These calculated values have been blurred a little, so none is exact

Compound & Case & Method & Remark & Acceptor ionization energy (1-/0) [eV] \\
\hline
baddeleyite-type HfO$_2$ & Sr-on-Hf substitution adjacent to an Y-on-Hf substitution & approximate HSE06 & the host may rearrange around Sr_Hf–Y_Hf(0); the host may rearrange around Sr_Hf–Y_Hf(-1) & 1.09 \\